formula; symmetry; method; birefringence Δn at 589 nm
Ba2Ge7O16; P-4b2; ML-r2SCAN shifted to the HSE06 gap; 0.0127
Rb2Ti3Br8; Pm; ML-r2SCAN+U shifted to the HSE06 gap; 0.074